Estimated by a model fitted to DFT

formula  theory  remark  work of separation W_sep [J/m^2]
orthorhombic AuSn₄(010) deposited on hexagonal Hf(0001)  ML-estimated r²SCAN+rVV10  -  2.99
hexagonal Pt₂Ge(11-21) deposited on B₂₇-TiB(101)  ML-estimated r²SCAN+rVV10  -  4.76
hexagonal CdS(0001)A deposited on hexagonal Li₃P(0001)  ML-estimated r²SCAN+rVV10  -  1.27
CuZn(110) on N-ended Ta2N(−12−11) (ε-Fe2N structure)  ML-estimated r²SCAN+rVV10  this method has passed no lab check, and failed one on pairs that react  2.64
R-3 CrBr3(0001) on P63/mmc WSe2(0001)  ML-estimated r²SCAN+rVV10  -  0.25
Y(0001) on AlF3(11−20) (rhombohedral trifluoride structure)  ML-estimated r²SCAN+rVV10  this method failed a lab check: a work of adhesion's change between two substrates  1.09
trigonal GeO₂(10-11) deposited on cubic BaF₂(110)  ML-estimated r²SCAN+rVV10  -  0.93
antifluorite Rh₂P(110) deposited on tetragonal Ta₂Se(001)  ML-estimated r²SCAN+rVV10  -  0.88
Li(110)/HfSi(210) interface  ML-estimated r²SCAN+rVV10  this method has passed no lab check, and failed one on pairs that react  1.76
tetragonal W₂B(001) deposited on fcc Au(110)  ML-estimated r²SCAN+rVV10  -  3.73
hexagonal Be(10-10) deposited on tetragonal SnO₂(110)  ML-estimated r²SCAN+rVV10  this method failed a lab check: work of separation  2.05
hexagonal PtSn(10-10) deposited on fcc Cu(100)  ML-estimated r²SCAN+rVV10  -  2.17
I4/mcm Ta5Si3(110) on Fm-3m ThN(100)  ML-estimated r²SCAN+rVV10  -  2.82
CsCl-type SmRh(110) deposited on cubic Cs₂SnCl₆(100)  ML-estimated r²SCAN+rVV10  this method failed a lab check: work of separation  0.46
tetragonal InGaAs₂(100) [zincblende (110)] deposited on cubic CoCr₂O₄(110)  ML-estimated r²SCAN+rVV10  -  1.34
Al₃Sc(111)/ε-TaN-type TaN(10−11) interface  ML-estimated r²SCAN+rVV10  this method has passed no lab check, and failed one on pairs that react  2.72
Cmcm Sr2Ta2O7(010) on F-43m VFeSb(110)  ML-estimated r²SCAN+rVV10  -  1.08
Cmcm LaRh(010) on Pna21 ZnCl2(010)  ML-estimated r²SCAN+rVV10  this method failed a lab check: work of separation  1.39
P63/mmc Sm(0001) on P-3m1 ZrTe2(0001)  ML-estimated r²SCAN+rVV10  -  1.66
P4132 Nb3Al2C(100) on P4/nmm ZrS(001)  ML-estimated r²SCAN+rVV10  -  2.24
hexagonal TiB₂(0001) deposited on cubic Si(100)  ML-estimated r²SCAN+rVV10  this method failed a lab check: work of separation  4.1
β-MoTe₂(001) deposited on cubic LaNi₂(100)  ML-estimated r²SCAN+rVV10  -  1.43
hexagonal Pd₂Si(11-21) deposited on tetragonal MgF₂(101)  ML-estimated r²SCAN+rVV10  this method failed a lab check: work of separation  0.55
rhombohedral Ni₃S₂(01-12) deposited on orthorhombic BiTi₈O₇(010)  ML-estimated r²SCAN+rVV10  -  2